# Predictions of a model fitted to DFT for real and hypothetical materials

- monoclinic barium pentafluoroaluminate (C2/c), (1 0 -1) slab, from the bulk band edges: ML-DFT (r2SCAN) VBM depth below vacuum 8.95 eV
- orthorhombic strontium oxide (Pnma), (0 1 1) slab, from the bulk band edges: ML-r²SCAN+rVV10 VBM depth below vacuum 3.48 eV
- monoclinic FrSc5S8 (C2/m), (1 3 1) slab, from the bulk band edges: ML-DFT (r2SCAN) VBM depth below vacuum 5.55 eV
- tetragonal NaIn7As6Te2 (P-4m2), (0 0 1) slab, from the bulk band edges: ML-r²SCAN+rVV10 VBM depth below vacuum 2.95 eV
- CaO (Pnma), (011) surface, from the bulk band edges: ML-hybrid DFT (HSE06) VBM depth below vacuum 4.46 eV
- GaAlS3 (C2/m), (20-3) surface, from the bulk band edges: ML-r²SCAN+rVV10 VBM depth below vacuum 6.64 eV
- triclinic SmAs2P3O14 (P-1), (1 1 0) slab, from the bulk band edges: ML-DFT (r2SCAN) (remark: 4f levels left out) VBM depth below vacuum 8.85 eV
- Hf2N2Te (I4/mmm), (116) surface, from the bulk band edges: ML-DFT (r2SCAN) VBM depth below vacuum 4.52 eV
- monoclinic Rb4Sb2S5 (Cm), (0 1 0) slab, from the bulk band edges: ML-r²SCAN+rVV10 VBM depth below vacuum 4.19 eV
- triclinic Tb2CuSi4O12 (P-1), (1 1 0) slab, from the bulk band edges: ML-hybrid DFT (HSE06) (remark: 4f levels left out) VBM depth below vacuum 7.91 eV
- TiTl2Si4O11 (P3121), (10-12) surface, from the bulk band edges: ML-hybrid DFT (HSE06) VBM depth below vacuum 7.49 eV
- monoclinic BaHgF4 (C2/c), (3 1 -1) slab, from the bulk band edges: ML-DFT (r2SCAN) VBM depth below vacuum 7.26 eV